Estimates, from a fitted model

# ML-estimated elastic constant C11 [gigapascals]; ML-estimated bulk modulus [GPa]; ML-estimated thermal conductivity [W/(cm K)]
CdCl3Na: 41.5, 24.0, 0.010
P321 Ba3Fe3Ge2O14P: 121, 91, 0.021
DyGaNi2: 173, 105, 0.19
ordered Sr0.8Ca0.2Te: 77, 38.2, 0.032
GaPb0.96O0.04: 59, 43.3, 0.12
γ′-AlCo3: 204, 169, 0.42
Pm-3m GdZn0.5Ga0.5: 92, 57, 0.10
Pd4Zr5: 185, 134, 0.09